Estimated by a model fitted to DFT

| Compound | Method | Remark | Result |
|---|---|---|---|
| film of η′-Cu6Sn5(100) on orthorhombic Ca2Si(011) | estimated r2SCAN+rVV10 | this method failed a lab check: work of separation | separation work 1.94 J/m2 |
| film of hexagonal LaCu2(0001) on hexagonal Ru7B3(0001) | estimated r2SCAN+rVV10 | - | separation work 3.8 J/m2 |
| film of B2 VTc(110) on hexagonal Ta2GaC(0001) | estimated r2SCAN+rVV10 | - | separation work 5.86 J/m2 |
| Ga(010) on MoO3(100) (molybdite structure) | estimated r2SCAN+rVV10 | this method failed a lab check: a work of adhesion's change between two substrates | ideal work of separation (W_sep) 0.99 J/m2 |
| film of rhombohedral YOF(0001) on orthorhombic Ta3N5(001) | estimated r2SCAN+rVV10 | - | separation work 0.89 J/m2 |
| film of orthorhombic SrRuO3(010) on cubic ScPt(110) | estimated r2SCAN+rVV10 | - | separation work 4.28 J/m2 |
| film of bcc Nb(100) on orthorhombic Y3TaO7(010) | estimated r2SCAN+rVV10 | this method failed a lab check: work of separation | separation work 1.46 J/m2 |
| film of antiperovskite Ti3InN(100) on cubic Ge(111) | estimated r2SCAN+rVV10 | this method failed a lab check: work of separation | separation work 2.32 J/m2 |